Estimates from a network trained on simulations for possibly hypothetical materials

Calculations on rhombohedral Te6TlY3 [R3] with ML-r²SCAN yield an estimated band gap of 0.57 eV.